Estimates, from a fitted model

ML-estimated band gap E_g [eV]:
Cs2NaTlBr6: 2.46
Zn7In3I2N7: 1.92
La8EuAl2S16: 2.35
Li0.32TaAg2.68S4: 2.56
AgBi0.3Sb0.7Se2: 0.53
Cu3I2Br8: 1.32
Sn0.83In0.17S: 1.27
SnTe0.5Se0.5: 0.42
Ca2SiS4: 3.70
NaHoTe2: 2.19
RbSmCO3F: 5.51
K0.8Fe1.472Cd0.128Se2: 0.78
CuAl0.68Ga0.32Te2: 1.66
Ca1.9Cu0.1SiCl2O3: 3.92
Rh2Se0.18O2.82: 1.32
Zn0.75Ni0.25I2O6: 3.38